Rough figures, taken from calculations and perturbed at random

- monoclinic HfO2, C_O-Ta_Hf pair: approximate HSE06 pair binding energy (C_O(-2) + Ta_Hf(+1) → C_O–Ta_Hf(-1)) 1.36 eV
- LaAlO3 (R-3c), +3 state of mobile interstitial Ga, rhombohedral: approximate r2SCAN hopping barrier for long-range diffusion (along [1 2 -1]) 0.17 eV
- AlN (P63mc), interstitial Na atoms [+1], wurtzite: approximate HSE06 (remark: r2SCAN's barrier changed by +0.40 eV from the smaller supercell to the larger, so it may not be converged in the cell's size) rate-limiting migration barrier (within the (0 0 1) plane) 1.73 eV
- β-Ga2O3, nearest-neighbor pair of Ca at a Ga site and C at an O site: approximate HSE06 fixed-charge binding energy for C_O(-1) + Ca_Ga(-1) → C_O–Ca_Ga(-2) -1.24 eV